ML estimates for known or invented materials (not simulated directly):

NbTaSi2N6 [P3m1], Nb vacancy migration, ion charge: 3, path: the easiest by ML-r2SCAN on a learned potential's paths → migration barrier 3.0 eV
CaYO4B [Pnma], migration of the Ca interstitial, ion charge: 2, path: the easiest by ML-r2SCAN on a learned potential's paths → migration barrier 0.5 eV
Er2TeO6 [P42/mnm], Er migration by the interstitial mechanism, charge: 2, path: the easiest by ML-r2SCAN on a learned potential's paths → migration barrier 1.7 eV
PdTa3S6 [P63/mcm], S migration by the vacancy mechanism, charge: -2, path: the easiest by ML-HSE06 on a learned potential's paths → migration barrier 1.9 eV
Ga2Se3 [Cc], Se migration by the vacancy mechanism, charge: -2, path: the easiest by ML-HSE06 on a learned potential's paths → migration barrier 1.1 eV
hexagonal CrSi2, migration of the Si interstitial, path: the easiest by ML-r2SCAN on a learned potential's paths → migration barrier 0.8 eV
WTh7O16 [Cmce], O vacancy migration, ion charge: 2, path: the easiest by ML-r2SCAN+U on a learned potential's paths → migration barrier 0.9 eV
Gd2W3O12 [C2/c], Gd migration by the vacancy mechanism, charge: 3, path: the easiest by ML-r2SCAN on a learned potential's paths → migration barrier 2.4 eV
V2MgO5 [Pmmn], O vacancy migration, ion charge: -2, path: the easiest by ML-HSE06 on a learned potential's paths → migration barrier 0.6 eV
Li6Mg5Ti15Ag4O40 [C2/c], Li migration by the vacancy mechanism, charge: 1, path: the easiest by ML-r2SCAN on a learned potential's paths → migration barrier 0.9 eV
GaLaO3 [Pnma], La vacancy migration, ion charge: 3, path: the easiest by ML-HSE06 on a learned potential's paths → migration barrier 3.5 eV
SnNiO3 [Pnma], O vacancy migration, ion charge: -2, path: the easiest by ML-r2SCAN on a learned potential's paths → migration barrier 0.9 eV
Rh2NdB2 [I4/mmm], migration of the B interstitial, path: the easiest by ML-r2SCAN on a learned potential's paths → migration barrier 1.6 eV
TiHf3O8 [P-1], O vacancy migration, ion charge: -2, path: the easiest by ML-r2SCAN on a learned potential's paths → migration barrier 0.8 eV
NbMg2AcN4 [Pmn21], Nb vacancy migration, ion charge: 2, path: the easiest by ML-r2SCAN on a learned potential's paths → migration barrier 2.6 eV
Mo2SrO4 [Pmmn], O vacancy migration, path: the easiest by ML-r2SCAN on a learned potential's paths → migration barrier 1.1 eV
Hf5Ga3Al [P63/mcm], Hf migration by the interstitial mechanism, path: the easiest by ML-r2SCAN on a learned potential's paths → migration barrier 0.5 eV
Rh2ZnO4 [I41md], Zn vacancy migration, ion charge: 2, path: the easiest by ML-r2SCAN+U on a learned potential's paths → migration barrier 0.5 eV
Zr3Y2SrSi4Ge [Cmmm], Si vacancy migration, path: the easiest by ML-r2SCAN on a learned potential's paths → migration barrier 1.5 eV
YGe2 [P6/mmm], Ge migration by the vacancy mechanism, path: the easiest by ML-r2SCAN on a learned potential's paths → migration barrier 0.1 eV
BaEr2CoO5 [Pnma], Er migration by the vacancy mechanism, charge: 2, path: the easiest by ML-r2SCAN on a learned potential's paths → migration barrier 2.8 eV
Ba2Zr7O16 [R-3], Ba migration by the vacancy mechanism, charge: 2, path: the easiest by ML-r2SCAN on a learned potential's paths → migration barrier 1.3 eV
CuTm2O4 [P21/c], O vacancy migration, ion charge: -2, path: the easiest by ML-HSE06 on a learned potential's paths → migration barrier 0.6 eV